Neural-network predictions for known or invented materials (not calculations):

We ran ML-DFT-r2SCAN on SiO$_{2}$ with a Ta$_{3}$Au metal gate (remark: a learned potential made the glass; this method failed a lab check) and found that its effective work function is 4.18 eV.
When SnBr$_{4}$ (space group P2$_{1}$/c) is calculated with ML-DFT-r2SCAN, the electronic permittivity by r2SCAN is 3.28.
When Im$\bar{3}$m Mo(110) on top of F$\bar{4}$3m GaN(100) is calculated with ML-r2SCAN+rVV10 with HSE06 band edges (remark: this method failed a lab check), the electron barrier is 0.98 eV.
When β-Al0.75Ga1.25O3/β-Al1.25Ga0.75O3 on β-AlGaO3(−201) is calculated with an ML model of a dielectric-dependent hybrid + spin-orbit coupling (remark: this method failed a lab check), the hole barrier from the first layer into the second is 0.18 eV.
We ran ML-DFT-r2SCAN on the (001) surface of Cu13Ga3 (space group Amm2) and found that its surface energy is 1.38 J/m².
When ZrO$_{2}$ with a La$_{3}$Os metal gate is calculated with ML-DFT-r2SCAN (remark: a learned potential made the glass), the unrelaxed work of separation is 3.46 J/m².
We ran ML-DFT-r2SCAN on amorphous Al76Nb18Bi6 oxide (remark: a learned potential made the glass) and found that its static dielectric constant is 12.1.
We ran ML-DFT-r2SCAN on LaErS3 (space group Pnma) and found that its mean electron effective mass is 0.59 electron masses.